ML estimates (not calculations)

formula, space group, functional, m_e* along c [m_e]
orthorhombic Be3Zn4Ga3GeP9, C2221, ML-DFT-r2SCAN, 0.53
orthorhombic Y2BiF11, Ibam, ML-DFT-r2SCAN, 1.19